# Approximate values from a learned model for real and hypothetical materials (not first-principles results)

Crystal  Symmetry  Case  Functional  Surface energy σ [J/m^2]
(001)-oriented La3Dy2Y4Al2SnC3 surface  I4/mmm  -  ML-r²SCAN  0.8
K2SnP2  Ibam  (010) surface  ML-r²SCAN+rVV10  0.3